AlGe3N5 (space group Pna21, orthorhombic), S(N) by ML-HSE06 (remark: further charges may be stable) → donor level (+/0) above Ev 3.35 eV